Surrogate-model predictions

* ZnTe in F-43m, Li on Zn's site next to interstitial H: ML-predicted HSE (remark: shallow levels aren't counted) (0/2−) CTL above the VBM 1.64 eV
* α-quartz SiO$_{2}$ in P3$_{2}$21, Sn on the Si site neighboring Lu on the Si site: estimated HSE E$_{b}$ for neutral pair from neutral constituents (isolated defects minus complex) 0.21 eV
* alpha-Al2O3 in R-3c, Sn on Al's site next to interstitial O: ML-estimated HSE E$_{b}$ for Sn$_{Al}^{•}$ + O$_{i}^{×}$ ⇌ (Sn$_{Al}$-O$_{i}$)$^{•}$ (isolated defects minus complex) -0.01 eV
* beta-Si$_{3}$N$_{4}$, interstitial Be atom neighboring Ge on the Si site: surrogate HSE E$_{b}$ for Ge$_{Si}^{×}$ + Be$_{i}^{••}$ ⇌ (Ge$_{Si}$-Be$_{i}$)$^{••}$ (isolated defects minus complex) 0.12 eV
* 3C-SiC in F-43m, Cl on C's site next to interstitial Cr: ML-predicted HSE E$_{b}$ for neutral pair from neutral constituents (isolated defects minus complex) 1.04 eV
* ZrO2 in P42/nmc, Au migration by the interstitial mechanism, tetragonal, charge +3: ML-predicted r²SCAN migration barrier 2.3 eV
* wurtzite AlN in P63mc, Zn on Al's site next to interstitial N: estimated HSE E$_{b}$ for neutral pair from neutral constituents (isolated defects minus complex) 2.41 eV
* cubic Y$_{2}$O$_{3}$ in Ia$\bar{3}$, interstitial Co atom neighboring Sb on the Y site: ML-estimated HSE E$_{b}$ for Sb$_{Y}$′′ + Co$_{i}^{×}$ ⇌ (Sb$_{Y}$-Co$_{i}$)′′ (isolated defects minus complex) 1.04 eV
* 2H-WSe$_{2}$ in P6$_{3}$/mmc, P on the Se site neighboring In on the W site: ML-estimated HSE E$_{b}$ for neutral pair from neutral constituents (isolated defects minus complex) 0.46 eV
* monoclinic HfO$_{2}$, interstitial H atom neighboring As on the O site: ML-predicted HSE E$_{b}$ for As$_{O}$′ + H$_{i}^{•}$ ⇌ (As$_{O}$-H$_{i}$)$^{×}$ (isolated defects minus complex) 0.95 eV
* ZnGaInO$_{4}$ in P2/m, O interstitial neighboring Zn on the Ga site, atomically ordered alloy: estimated HSE E$_{b}$ for neutral pair from neutral constituents (isolated defects minus complex) 0.85 eV
* bixbyite In$_{2}$O$_{3}$ in Ia$\bar{3}$, Sn on the In site neighboring Si on the O site: surrogate HSE E$_{b}$ for Si$_{O}^{••••••}$ + Sn$_{In}^{•}$ ⇌ (Si$_{O}$-Sn$_{In}$)$^{•••••••}$ (isolated defects minus complex) -1.91 eV
* InP, Sc on the In site neighboring F on the P site: ML-predicted HSE (remark: shallow levels aren't counted) (2+/1+) CTL above the VBM 0.89 eV
* monoclinic Ga$_{2}$O$_{3}$, Mo on the Ga site neighboring In on the Ga site: ML-estimated HSE (remark: shallow levels aren't counted) (3+/2+) CTL above the VBM 1.31 eV
* molybdenite (MoS$_{2}$) in P6$_{3}$/mmc, interstitial vanadium atom neighboring W on the Mo site: ML-HSE E$_{b}$ for W$_{Mo}^{×}$ + vanadium$_{i}^{×}$ ⇌ (W$_{Mo}$-vanadium$_{i}$)$^{×}$ (isolated defects minus complex) 0.06 eV
* hexagonal La2O3 in P-3m1, N on O's site next to interstitial N: estimated HSE E$_{b}$ for N$_{O}$′ + N$_{i}$′ ⇌ (N$_{O}$-N$_{i}$)′′ (isolated defects minus complex) 0 eV
* MgO, I$_{i}$ diffusion, 3+ charge state: ML-predicted r²SCAN migration barrier 2.38 eV
* diamond (C), Si substitutional neighboring an Au substitutional: estimated HSE E$_{b}$ for neutral pair from neutral constituents (isolated defects minus complex) 1.1 eV
* alpha-CaF$_{2}$, Zr on the Ca site neighboring Cu on the Ca site: estimated HSE E$_{b}$ for Cu$_{Ca}$′ + Zr$_{Ca}^{••}$ ⇌ (Cu$_{Ca}$-Zr$_{Ca}$)$^{•}$ (isolated defects minus complex) 1.22 eV
* wurtzite GaN in P63mc, Li on Ga's site next to Se on N's site: ML-estimated HSE E$_{b}$ for p-type limit, E$_{F}$ = E$_{v}$ (isolated defects minus complex) 1.28 eV
* ZrHfO$_{4}$ in Pc, O interstitial neighboring Lu on the Hf site, atomically ordered alloy: ML-predicted HSE E$_{b}$ for E$_{F}$ = E$_{v}$ + E$_{g}$/2 (isolated defects minus complex) 0.06 eV
* GaSb, Re on the Ga site neighboring P on the Sb site: ML-estimated HSE (remark: shallow levels aren't counted) (1+/0) CTL above the VBM 0.23 eV
* anatase TiO$_{2}$ in I4$_{1}$/amd, Mg on the Ti site neighboring Li on the Ti site: ML-HSE (remark: shallow levels aren't counted) (2−/3−) CTL above the VBM 1.56 eV
* GaAs, Se on the As site neighboring C on the Ga site: ML-predicted HSE (remark: shallow levels aren't counted) (2+/0) CTL below the CBM 0.78 eV